BiCu₂ScSe₂S₂ (Pmn2₁, #31) was studied in ML-r2SCAN+D4, where its predicted E_gap equals 0.84 eV. the Si₁₋ₓGeₓ (x = 0.96875)/Si₁₋ₓGeₓ (x = 0.53125) interface, (001) orientation, at the in-plane lattice constant of GaAs was studied in ML-HSE06+SOC (remark: this method failed a lab check), where its VBO (Si₀.₀₃₁₂₅Ge₀.₉₆₈₇₅ relative to Si₀.₄₆₈₇₅Ge₀.₅₃₁₂₅) equals 0.30 eV.